cubic Cd$_{2}$Sb$_{5}$ (space group F$\bar{4}$3m, #216) by ML-HSE -> predicted energy band gap 0.00 eV
tetragonal CsAg$_{2}$NiF$_{8}$ (space group P4/mmm, #123) by ML-HSE -> predicted energy band gap 0.00 eV